Machine-learning estimates for possibly hypothetical materials (not first-principles results)

Formula	Symmetry	Method	Result
ZnGa2Se3S	P1	ML-r2SCAN+rVV10	mean linear CTE at room temperature 8.2 10⁻⁶/K
Al8In3O5	P-3m1	ML-r2SCAN, quasi-harmonic to first order	r2SCAN-calculated average linear thermal expansivity at room temperature 12.7 10⁻⁶/K
LiSrCu	Cmcm	ML-r2SCAN, quasi-harmonic to first order	r2SCAN-calculated average linear thermal expansivity at room temperature 25.1 10⁻⁶/K
YRu	Cmcm	ML-DFT-r2SCAN	mean linear CTE at room temperature 8.6 10⁻⁶/K
Y3Ga3AlGe2	P-62m	ML-DFT-r2SCAN	mean linear CTE at room temperature 15.6 10⁻⁶/K
HgBSbTe	R3m	ML-r2SCAN+rVV10, quasi-harmonic to first order	r2SCAN-calculated average linear thermal expansivity at room temperature 6.4 10⁻⁶/K
C6H8CdI2N4	C2/c	ML-DFT-r2SCAN	mean linear CTE at room temperature 22.6 10⁻⁶/K
Sn3N	P-31c	ML-DFT-r2SCAN	mean linear CTE at room temperature 11.9 10⁻⁶/K
BaSrCuGe	R3m	ML-DFT-r2SCAN	mean linear CTE at room temperature 17.2 10⁻⁶/K
KGaSn7	P-43m	ML-r2SCAN, quasi-harmonic to first order	r2SCAN-calculated average linear thermal expansivity at room temperature 11.1 10⁻⁶/K
Hf8Sc5V15As21N7	R-3m	ML-DFT-r2SCAN	mean linear CTE at room temperature 9.4 10⁻⁶/K
RaSiO3	C2/c	ML-r2SCAN, quasi-harmonic to first order	r2SCAN-calculated average linear thermal expansivity at room temperature 10.7 10⁻⁶/K
V2Cr4Ge3C3	I41/amd	ML-r2SCAN, quasi-harmonic to first order	r2SCAN-calculated average linear thermal expansivity at room temperature 9.6 10⁻⁶/K
TlInBi2S6	P-1	ML-r2SCAN, quasi-harmonic to first order	r2SCAN-calculated average linear thermal expansivity at room temperature 14.6 10⁻⁶/K
TiB2	P6/mmm	ML-r2SCAN, quasi-harmonic to first order	r2SCAN-calculated average linear thermal expansivity at room temperature 5.1 10⁻⁶/K
Hf2Al8Tc9Ge16	Cmcm	ML-r2SCAN, quasi-harmonic to first order	r2SCAN-calculated average linear thermal expansivity at room temperature 9.0 10⁻⁶/K